These calculated values have been blurred a little, so none is exact

diamond cubic Si (Fd-3m), Ge on Si's site next to interstitial Li by approximate HSE06 → binding energy of the complex (positive means attraction) for EF at the CBM 0.36 eV
ZnO, complex of oxygen-site chlorine and an oxygen vacancy by approximate HSE06 → binding energy of the complex (positive means attraction) for Cl_O[+1] + V_O[+2] ⇌ (Cl_O-V_O)[+3] -0.45 eV
4H-SiC (P6_3mc), complex of a carbon antisite on the silicon site and carbon-site sulfur by approximate HSE06 (remark: C_Si–S_C(+2) can rearrange into a lower defect; C_Si–S_C can rearrange into a lower defect) → binding energy of the complex (positive means attraction) for C_Si[0] + S_C[+2] ⇌ (C_Si-S_C)[+2] 0.94 eV
monoclinic HfO2, complex of oxygen-site nitrogen and an oxygen vacancy by approximate HSE06 → (0/-1) defect level above the top of the valence band 4.9 eV
AlN (P63mc), Cr migration by the interstitial mechanism, wurtzite, charge 0 by approximate HSE06 (remark: At the highest saddle the closed shell isn't the lowest electronic state; If the spin changes on the way, to 4 unpaired electrons, the barrier in r2SCAN could be as low as 1.31 eV; If the spin changes on the way, to 4 unpaired electrons, the barrier in HSE06 could be as low as 1.23 eV; If the spin changes on the way, to 2 unpaired electrons, the barrier in r2SCAN in the smaller cell could be as low as 1.58 eV) → migration barrier in the (0 0 1) plane 2.46 eV
SiGe (F-43m), Ga migration by the interstitial mechanism, ordered zinc-blende, charge +1 by approximate r2SCAN → Em (3D) 1.14 eV
GaN, complex of gallium-site carbon and gallium-site manganese by approximate HSE06 → (+1/0) defect level above the top of the valence band 1.54 eV
C (Fd-3m), V_C-mediated Ga_C diffusion, diamond-cubic, doubly negative, unpaired electrons: 1 by approximate r2SCAN (remark: r2SCAN's barrier changed by -0.39 eV from the smaller supercell to the larger, so it may not be converged in the cell's size) → Em (3D) 7.88 eV
tetragonal rutile SnO2, complex of tin-site gallium and tin-site indium by approximate HSE06 → binding energy of the complex (positive means attraction) for Ga_Sn[0] + In_Sn[-1] ⇌ (Ga_Sn-In_Sn)[-1] 0.27 eV
GaP, complex of gallium-site cadmium and gallium-site cadmium by approximate HSE06 → binding energy of the complex (positive means attraction) for EF at the CBM -0.49 eV
Al2O3 (R-3c), Ca_i diffusion, corundum, doubly positive by approximate r2SCAN → Em (3D) 3.43 eV
CaF2 (Fm-3m), Cu_i diffusion, fluorite-type, singly positive by approximate HSE06 → Em (3D) 1.79 eV
hafnon (HfSiO4), complex of silicon-site phosphorus and hafnium-site yttrium by approximate HSE06 (remark: some electrons of P_Si–Y_Hf(-4) may be the host's own; P_Si–Y_Hf(-4) may not be converged) → (-2/-4) defect level below the bottom of the conduction band 0.73 eV
monoclinic ZrO2 (P21/c), Ti on Zr's site next to a vacancy of O by approximate HSE06 → binding energy of the complex (positive means attraction) for Ti_Zr[-1] + V_O[+1] ⇌ (Ti_Zr-V_O)[0] 0.31 eV
InGaAs2 (P-4m2), C migration by the interstitial mechanism, ordered zinc-blende, charge 0, unpaired electrons: 2 by approximate HSE06 (remark: The search reached its limit of time before it had tried every likely hop, so a lower path is likelier than usual; In r2SCAN, with 0 unpaired electrons, a form that isn't compact lies up to 0.2 eV below the one that the barrier counts from; In r2SCAN, at the highest saddle, a mostly filled level lies 0.22 eV above the host's conduction edge, so with that method's gap the defect may not hold this charge there; In HSE06 the form with 0 unpaired electrons is 0.08 eV lower, and its own barrier is 0.68 eV) → migration barrier in the (0 0 1) plane 0.85 eV
cuprite (Cu2O), complex of copper-site magnesium and copper-site zinc by approximate HSE06 (remark: the host may rearrange around Mg_Cu–Zn_Cu(0)) → binding energy of the complex (positive means attraction) for EF at midgap 0.37 eV
MgO, complex of magnesium-site boron and magnesium-site titanium by approximate HSE06 (remark: B_Mg–Ti_Mg can rearrange into a lower defect) → binding energy of the complex (positive means attraction) for EF at the VBM 0.02 eV
zircon (ZrSiO4), complex of silicon-site phosphorus and a silicon vacancy by approximate HSE06 (remark: P_Si–v_Si can rearrange into a lower defect) → (0/-3) defect level below the bottom of the conduction band 3.66 eV
anatase TiO2 (I4_1/amd), complex of titanium-site aluminum and oxygen-site nitrogen by approximate HSE06 → (+1/-2) defect level below the bottom of the conduction band 1.67 eV
zinc-blende InP (F-43m), Be on In's site next to Sn on In's site by approximate HSE06 → binding energy of the complex (positive means attraction) for neutral pair from neutral constituents 1.64 eV
Ga2O3 (C2/m), Na_i diffusion, β-phase, singly positive by approximate r2SCAN → barrier to migration in the [0 1 0] direction 0.16 eV
Si2N2O (Cmc2_1), complex of oxygen-site fluorine and an oxygen antisite on the nitrogen site by approximate HSE06 → (+2/0) defect level above the top of the valence band 2.52 eV
ZnS (F-43m), Ni_i diffusion, zinc-blende, net charge 0 by approximate r2SCAN → Em (3D) 0.41 eV
Ge, single vacancy by approximate HSE06 → (-3/-4) defect level above the top of the valence band 0.71 eV
A-type La2O3, complex of oxygen-site nitrogen and lanthanum-site strontium by approximate HSE06 (remark: the host may rearrange around N_O–Sr_La(+4); N_O–Sr_La(+4) may not be converged) → (+4/+3) defect level above the top of the valence band 1.03 eV
β-Si3N4 (P6_3/m), complex of silicon-site germanium and a silicon vacancy by approximate HSE06 (remark: Ge_Si–v_Si(-4) may not be converged; Ge_Si–v_Si can rearrange into a lower defect; v_Si(-4) may not be converged; v_Si can rearrange into a lower defect) → binding energy of the complex (positive means attraction) for Ge_Si[0] + V_Si[-4] ⇌ (Ge_Si-V_Si)[-4] 0.57 eV
c-In2O3, complex of indium-site germanium and a fluorine interstitial by approximate HSE06 (remark: Ge_In–F_i can rearrange into a lower defect; F_i can rearrange into a lower defect) → binding energy of the complex (positive means attraction) for Ge_In[+1] + F_i[-1] ⇌ (Ge_In-F_i)[0] 0.27 eV
BN (P6_3/mmc), Au_i diffusion, hexagonal, singly negative by approximate HSE06 → migration barrier in the (0 0 1) plane 0.3 eV
GeO2 (P4_2/mnm), Mn_i diffusion, rutile, triply positive, unpaired electrons: 4 by approximate HSE06 → barrier to migration in the [0 0 1] direction 0.86 eV
bixbyite Y2O3, yttrium-site hafnium by approximate HSE06 → (0/-1) defect level above the top of the valence band 5.73 eV
InGaZnO4 (P2/m), complex of zinc-site lithium and a fluorine interstitial, compositionally ordered alloy by approximate HSE06 (remark: Li_Zn–F_i(0) can rearrange into a lower defect; Li_Zn–F_i can rearrange into a lower defect) → (+1/0) defect level below the bottom of the conduction band 3.02 eV
AlAs (F-43m), Sb migration by the vacancy mechanism, zinc-blende, on As's site, paired with a vacancy of As, charge +1 by approximate HSE06 (remark: The lowest form's or the saddle's largest moves, in the smaller cell and then in HSE06, add up to over 0.8 Å, so HSE06's value is less sure) → Em (3D) 2.17 eV